Compound & Space group & Functional & Remark & Ionization potential [eV] \\
\hline
orthorhombic TaPr3O7(1 5 0) surface & Cmcm, orthorhombic & ML-r2SCAN & 4f levels left out & 6.00 \\